Approximate values from a learned model for real and hypothetical materials (not calculations):

* Al6O14Sr5 (#6), (10-1) facet: ML-r²SCAN valence band maximum below the vacuum level 4.9 eV
* GaMn2S4Sb (#121), (101) facet: ML-r²SCAN valence band maximum below the vacuum level 5.4 eV
* Ba4RaSrO6 (Immm), (011) surface: ML-r²SCAN valence band maximum below the vacuum level 3.0 eV
* BaCd2S3 (#44), (100) facet: ML-r²SCAN valence band maximum below the vacuum level 5.6 eV
* Se (Cmce), (211) surface: ML-r²SCAN+rVV10 valence band maximum below the vacuum level 5.3 eV
* NaNiO4V (#62), (101) facet: ML-r²SCAN+U valence band maximum below the vacuum level 5.8 eV
* Be2CN2O (#42), (100) facet: ML-r²SCAN+rVV10 valence band maximum below the vacuum level 5.9 eV
* Fr2KGdF6 (P-1), (02-1) surface: ML-r²SCAN valence band maximum below the vacuum level 6.4 eV
* AsF6I3 (#2), (01-1) facet: ML-r²SCAN+rVV10 valence band maximum below the vacuum level 7.3 eV
* ClI2La (#36), (530) facet: ML-r²SCAN+rVV10 valence band maximum below the vacuum level 6.7 eV
* O7Ta2Zn2 (#15), (110) facet: ML-r²SCAN valence band maximum below the vacuum level 7.6 eV
* PuS4V (#88), (100) facet: ML-r²SCAN valence band maximum below the vacuum level 5.9 eV
* MgTiWO6 (Cm), (010) surface: ML-r²SCAN valence band maximum below the vacuum level 7.5 eV
* Br3CdNa (#4), (101) facet: ML-r²SCAN+D4 valence band maximum below the vacuum level 7.1 eV
* AlBa3GaLi2Sn3Te10 (#2), (01-1) facet: ML-r²SCAN+rVV10 valence band maximum below the vacuum level 4.7 eV
* CdHgS2 (R3m), (11-20) surface: ML-r²SCAN+rVV10 valence band maximum below the vacuum level 6.0 eV